Values estimated by a neural network (not calculations)

Calculations on the a-ZrO<sub>2</sub>/largely disordered HfPt interface, interfacial oxygen 4.5 nm⁻² with ML-r2SCAN (remark: a learned potential made the glass; this method failed a lab check) yield an effective work function of 3.66 eV.

With ML-r2SCAN+rVV10, we obtain for InSiTe glass (atomic ratio In:Si:Te = 12:38:50) (remark: a learned potential made the glass) a density of 4.54 g/cm³.

Calculations on BaSr(O<sub>2</sub>)<sub>2</sub> (space group Cmmm) with ML-r2SCAN+rVV10 yield a formation energy of -2.12 eV/atom.

Calculations on Sc<sub>2</sub>Tl<sub>3</sub>Ga<sub>9</sub>Fe<sub>2</sub>O<sub>24</sub> (space group P2<sub>1</sub>/c) with ML-r2SCAN yield an electronic permittivity of 4.58.

Calculations on a neutral vacancy on the Au sublattice (V<sub>Au</sub>) in Ca<sub>2</sub>Au<sub>3</sub>Ge (space group Pmm2) (Au-rich chemical potentials) with ML-r2SCAN yield a formation energy of 1.07 eV.

With ML-r2SCAN+rVV10, we obtain for Sc<sub>3</sub>GaS<sub>6</sub> (space group Cmc2<sub>1</sub>) a mean lattice thermal conductivity with one isotope of each element at 300 K by the Boltzmann equation in r2SCAN of 3.07 W/(m K).

Calculations on Ba2OTe (space group P4/nmm) with ML-r2SCAN and r2SCAN+rVV10 yield a static dielectric constant of 14.7.

Calculations on AuSc<sub>7</sub>S<sub>5</sub> (space group Cmcm) with ML-r2SCAN+rVV10, quasi-harmonic to first order yield a mean linear thermal expansion at 300 K by r2SCAN of 11.1 10⁻⁶/K.

With ML-r2SCAN with HSE06 band edges, we obtain for Mn incorporated on the Li sublattice (Mn<sub>Li</sub>) in lithium orthotantalate (space group C2/c) (remark: further charges may be stable) a transition level above valence band (+1/0) of 5.03 eV.

Calculations on the (100) surface of EuMgRuH6 (space group F-43m) with ML-r2SCAN yield a work function of 2.82 eV.

With ML-r2SCAN+D3, we obtain for amorphous Pb24Si12Se64 (remark: a learned potential made the glass) a predicted gap without tail states of 1.63 eV.

With ML-r2SCAN+rVV10 with HSE06 band edges, we obtain for monoclinic La<sub>2</sub>SiO<sub>5</sub>(010) with a cubic HoHg(111) overlayer (remark: this method failed a lab check; 4f levels left out) an electron barrier of 1.37 eV.

Calculations on I222 Ag2BaSnSe4(100) on C2/c Y2MoO6(100) with ML-r2SCAN+rVV10 with HSE06 band edges yield a valence offset (film less substrate) of 2.63 eV.

Calculations on Rb<sub>3</sub>Na<sub>3</sub>TeAs<sub>6</sub>Pb<sub>7</sub> (space group P-1) with ML-r2SCAN+rVV10 yield a mean electron effective mass of 0.35 m_e.

With ML-r2SCAN+rVV10, we obtain for CdHI (space group Cmc2<sub>1</sub>) a hole mass of 1.17 m_e.

Calculations on CaIn<sub>2</sub>ZrTe<sub>4</sub> (space group P2/m) with ML-r2SCAN+rVV10 (remark: without LO-TO splitting) yield a highest zone-center phonon frequency of 201 cm-1.

Calculations on a Ga<sub>0.25</sub>Al<sub>0.75</sub>As/Cd<sub>0.0625</sub>Zn<sub>0.9375</sub>Se heterostructure, (001) orientation, at the in-plane lattice constant of GaAs with ML-HSE06 with spin–orbit coupling (remark: this method failed a lab check) yield an electron barrier from the first layer into the second of -0.32 eV.

Calculations on the 1L BiOI/Ir(100) interface with ML-r2SCAN+rVV10 with HSE06 band edges (remark: this method failed a lab check) yield an electron barrier of -0.34 eV.

With ML-r2SCAN, we obtain for ZnIn<sub>2</sub>Se<sub>2</sub>S<sub>2</sub> (space group F-43m) (remark: without LO-TO splitting) a highest zone-center phonon frequency of 300 cm-1.

With ML-r2SCAN+rVV10, we obtain for the (0001) surface of Lu2CBr2 (space group P-3m1) a surface energy of 0.12 J/m2.

Calculations on a (0001)-oriented TaIr<sub>4</sub>Pt<sub>4</sub>Rh<sub>3</sub> surface (space group P3m1) with ML-r2SCAN yield an adsorption energy of F by r2SCAN of 0.70 eV.

With ML-r2SCAN, we obtain for a (001)-oriented lithium hydrogen tartrate surface (space group P2<sub>1</sub>) (from the bulk band edges) an ionization energy of 6.87 eV.

Calculations on the dilute limit of W doping in bismuth (space group R-3m) with ML-r2SCAN+rVV10 yield a heat of solution from its element of 3.96 eV.

With ML-r2SCAN with HSE06 band edges, we obtain for Mg incorporated on the Ga sublattice (Mg<sub>Ga</sub>) in Cu<sub>2</sub>GaAlSe<sub>2</sub>S<sub>2</sub> (space group C2) (remark: further charges may be stable) a transition level above valence band (0/-1) of 0.09 eV.